Surrogate-model predictions

Within surrogate r2SCAN+rVV10, rhombohedral antimony(0001) grown on C49 zirconium disilicide (010) is found to have a work per unit area to separate the interface into two free surfaces of 1.6 J/m².